Estimates for ideal, clean interfaces

At the ML-r2SCAN+rVV10 level, I4/mcm Fe2B(001) on Fm-3m Co(110) shows a separation work of 4.76 J m⁻². According to ML-r2SCAN+rVV10, R-3c Ti2O3(01-12) on P21/m TaSe3(001) has a separation work of 1.3 J m⁻².